- VTe₂/PtSe₂ monolayer contact: ML-r2SCAN+rVV10 with HSE06 band edges (remark: this method failed a lab check) barrier height Φ_Bn 0.8 eV
- AlBa₄Pd₂ (Cm, monoclinic): ML-DFT-r2SCAN formation energy -0.4 eV/atom
- amorphous Ta35Al34S31 oxide: ML-DFT-r2SCAN (remark: a learned potential made the glass) estimated bandgap energy with band tails included 3.7 eV
- C₁₄H₁₂BrClN₂O₄ (P2₁, monoclinic): ML-r2SCAN+rVV10 estimated E_gap 2.9 eV
- crystalline MoScN₂ gate electrode on a-Al₂O₃, with 2 O/nm² at the interface: ML-DFT-r2SCAN (remark: a learned potential made the glass; this method failed a lab check) metal gate effective work function 4.8 eV
- Zn(10-10)/antimonene monolayer contact: ML-r2SCAN+rVV10 unrelaxed work of adhesion 0.4 J/m2
- AsGdMnO (1 1 1) surface (P4/nmm, tetragonal), from the bulk band edges: ML-DFT-HSE06 valence band maximum below the vacuum level 4.3 eV
- cupric nitrate (R-3, rhombohedral): ML-r2SCAN+U+rVV10 estimated E_gap 2.0 eV
- CaMg₃Rh₂ (11-21) surface (P6/mmm, hexagonal): ML-RPBE energy of sulfur adsorption with the revised Perdew–Burke–Ernzerhof (RPBE) functional -2.2 eV
- BLa₃OS₅ (1 0 1) surface (Cm, monoclinic): ML-DFT-r2SCAN valence band maximum below the vacuum level 5.5 eV
- Ia-3 Gd2O3(110) on P-3m1 Hf2N2S(01-11): ML-r2SCAN+rVV10 with HSE06 band edges (remark: 4f levels left out) E_v(Gd₂O₃) - E_v(Hf₂N₂S) -2.7 eV
- a-Ho₀.₆Si₀.₄O₁.₇ deposited on GaN: ML-r2SCAN with hybrid band edges (remark: a learned potential made the glass; this method failed a lab check; 4f levels left out) electron injection barrier 2.5 eV
- AuIr₂Mg₄Nb (R-3m, rhombohedral): ML-DFT-r2SCAN estimated E_gap 0.0 eV
- Be2ZnSi3As6 (P4mm), (100) surface: ML-r2SCAN+rVV10 γ_surf 1.0 J/m2
- Cl₅NaPb₂ (P4₂/mnm, tetragonal): ML-r2SCAN+rVV10 electron effective mass 0.7 m0
- MgCaSe2 (Pna21), (110) surface: ML-r2SCAN+rVV10 valence band maximum below the vacuum level 5.7 eV
- barium metasilicate (1 0 -1) surface (C2/c, monoclinic): ML-DFT-r2SCAN valence band maximum below the vacuum level 6.1 eV
- BeMg₂O₃ (P6₁, hexagonal): ML-DFT-r2SCAN hole effective mass 4 m0
- Hf₃La₇NaO₂₀Te₂ (Pnma, orthorhombic): ML-DFT-r2SCAN static relative permittivity 23
- HgF₂·H₂O (1 1 0) surface (P4/nmm, tetragonal): ML-r2SCAN+rVV10 γ_surf 0.3 J/m2
- Pd(111)/MoTe₂ monolayer contact: ML-r2SCAN+rVV10 with HSE06 band edges (remark: this method failed a lab check) barrier height Φ_Bn 0.9 eV
- a-B₀.₆₇Sc₀.₂₉H₀.₀₄ (density 1.824 g/cm³): ML-r2SCAN+rVV10 (remark: a learned potential made the glass) energy of formation from the elements -0.4 eV/atom
- P63cm YInO3(10-10) on Pm-3m ZrIr3(100): ML-r2SCAN+rVV10 (remark: this method failed a lab check) work of separation 2.8 J/m2
- GeMgP₃Sc (11-20) surface (R3m, rhombohedral): ML-r2SCAN+rVV10 workfunction 4.7 eV
- Al6Fe4Ir5O25 (P23): ML-DFT-r2SCAN (remark: without LO-TO splitting) ω_max(Γ) 794 cm-1
- Al0.125Ga0.875N/In0.125Al0.875N on Mg0.25Zn0.75O(0001): ML-HSE06 + SOC (remark: this method failed a lab check) E_v(Al₀.₁₂₅Ga₀.₈₇₅N) - E_v(In₀.₁₂₅Al₀.₈₇₅N) 0.3 eV
- N₆Sc₂TaW₃ (P6₃/mmc, hexagonal): ML-DFT-PBEsol bulk modulus 323 GPa
- GaSr (3 0 1) surface (Pnma, orthorhombic): ML-DFT-r2SCAN γ_surf 0.7 J/m2
- ordered Sr₀.₇₅Ca₀.₂₅O (Cmmm, orthorhombic), vanadium atom occupying a Ca lattice site: ML-r2SCAN with HSE06 band edges (remark: further charges may be stable) (0/+) defect level above the top of the valence band 3.2 eV
- O₆PdZn₂ (Cmmm, orthorhombic): ML-DFT-r2SCAN bulk modulus 164 GPa
- C2/m TiO(201) on P6222 CrSi2(10-10): ML-r2SCAN+rVV10 with HSE06 band edges (remark: this method failed a lab check) barrier height Φ_Bn 1.1 eV
- K2CaTa2O7 (I4/mmm): ML-DFT-r2SCAN hole effective mass 4 m0